Formula, Space group, Method, Remark, Highest-frequency Γ mode without LO–TO splitting [cm-1]
RbIrO(NO3)3, P21, ML-r2SCAN+rVV10, without LO-TO splitting, 1597
BiNb3(VO4)6, P63/mcm, ML-DFT-r2SCAN, without LO-TO splitting, 1071
Nd2NbVTe8, Cmcm, ML-r2SCAN+rVV10, without LO-TO splitting, 233
ordered Ba0.5Ca0.5MgGe, P-3m1, ML-DFT-r2SCAN, without LO-TO splitting, 283
Zr3GeO8, P-43m, ML-DFT-r2SCAN, without LO-TO splitting, 765
AgHg2InS4, Cm, ML-DFT-r2SCAN, without LO-TO splitting, 326
Sr2YNbO6, R3, ML-DFT-r2SCAN, without LO-TO splitting, 785
ScGa7P8, F-43m, ML-HSEsol, without LO-TO splitting, 409